Values estimated by a neural network for materials that may not exist (not calculations)

[an ML model of the study of adsorption in HSE06+D4 (starting from r2SCAN's structures)] HgIn2Se2 in R-3m, (0001) facet: adsorption energy of N by HSE06+D4 = 2.7 eV